crystalline Ti3HfN4/a-Al2O3, with 4.5 O/nm² at the interface / ML-DFT (r2SCAN) (remark: a learned potential made the glass; this method failed a lab check) / effective work function (EWF): 5.09 eV
YbHf2Cu4AgAu (F-43m) / ML-DFT (r2SCAN) / Drude plasma frequency: 3.09 eV
amorphous SiO2/HfO2 with a mixed-oxide dipole layer (75% Y, 25% Ac) / ML-DFT (r2SCAN) (remark: a learned potential made the glass; this method failed a lab check; the HfO2 is largely crystalline) / ΔVth: -0.459 V
Zn3AsN (Pm-3m) / ML-hybrid DFT (HSE06) / ε∞: 12.1
amorphous Co68Zr18Ta9Cr5 / ML-DFT (r2SCAN) (remark: a learned potential made the glass) / density: 9.24 g/cm³
Ni2TeS (P21/m), (100) surface / ML-DFT (r2SCAN) / specific surface energy: 0.27 J m-2
Ta2B/InAs(100) / ML-DFT (r2SCAN) / interfacial energy: 1.15 J m-2
(001)-oriented Ag2ZnSiSe4 surface (I-42m) / ML-r2SCAN+rVV10 / ionization energy: 4.94 eV
La2Si2O5Se2 (P-1), at 300 K / ML-DFT (r2SCAN) / lattice thermal conductivity κl in the absence of isotopic disorder: 1.60 W/(m·K)
Sr9Zn4Mo2IrN14 (P21/c) / ML-DFT (r2SCAN) / shear modulus μ: 42.9 GPa
crystalline La3Ba/a-ZrO2 / ML-DFT (r2SCAN) (remark: a learned potential made the glass; this method failed a lab check) / effective work function (EWF): 3.51 eV
MgI2 (Fm-3m), iodine monovacancy (V_I) / ML-DFT (r2SCAN) (remark: further charges may be stable) / (+/0) donor level above the valence band: 2.93 eV
junction between CdS0.375Se0.5625Te0.0625 and Hg0.6875Zn0.3125S0.375Te0.625 on ZnTe(001) / ML-HSE06 with spin–orbit coupling (remark: this method failed a lab check) / band offset CBM(second layer) − CBM(first layer): -0.36 eV
(010)-oriented RbMnZrSe3 surface (Cmcm) / ML-RPBE / ΔE_H (RPBE): 0.75 eV
ScRhSn (P63mc), (10-12) surface / ML-RPBE / ΔE_N (RPBE): -0.55 eV
Ti4Ni2AlGa4 (C2/m) / ML-DFT (r2SCAN) / Drude plasma frequency: 2.18 eV
(0001)-oriented Zr3CrMn8 surface (R3m) / an ML model of the study of adsorption in HSE06 (starting from r2SCAN's structures) / OH adsorption energy (HSE06): -1.81 eV
amorphous B75Si25 oxynitride with 42% N / ML-DFT (r2SCAN) (remark: a learned potential made the glass) / static relative permittivity: 4.45
Cu3MgMn4O12 (Im-3) / ML-r2SCAN+U / hole effective mass: 2.08 m_e
monolayer GaS on a Ti2CCl2 electrode / ML-r2SCAN+rVV10 / work of separation without relaxation: 0.23 J m-2
CaLa2O4 (P2/m) / ML-r2SCAN+rVV10 / shear modulus μ: 43.8 GPa
Hf6CoBi2 (P-62m) / ML-r2SCAN+rVV10 / predicted energy gap: 0.00 eV
a-Si0.59Al0.41O0.95N0.56 / ML-DFT (r2SCAN) (remark: a learned potential made the glass) / formation energy E_f: -2.22 eV atom⁻¹
WSi2/diamond(111) / ML-r2SCAN with HSE06 band edges (remark: this method failed a lab check) / ΦBn: 4.43 eV